Compound & Space group & Case & Functional & Specific surface energy [J/m^2] \\
\hline
tetragonal MgZnTe$_{2}$ (magnesium zinc telluride) & P$\bar{4}$m2 & (112) surface & ML-r2SCAN+rVV10 & 0.4 \\